Learned estimates of DFT results for materials that may not exist.

| Formula | Symmetry | Functional | Result |
|---|---|---|---|
| K8YIn7Te16 | I-42d | ML-DFT (r2SCAN) | net magnetization 0.00 μB per atom |
| triclinic Ba2B2Se5 | P-1 | ML-DFT (r2SCAN) | IR intensity of the most intense mode 851 km/mol |